Estimates from a network trained on simulations for known or invented materials (not simulated directly):

When ScCsSe2(10-14) surface (space group R-3m) is calculated with ML-DFT (r2SCAN), the specific surface energy is 0.26 J m⁻².
When non-crystalline Ni–O–H (18 at.% Ni, 36 at.% O and 46 at.% H, 1.887 g/cc) is calculated with ML-r²SCAN+rVV10 (remark: a learned potential made the glass), the formation energy per atom is -0.97 eV/atom.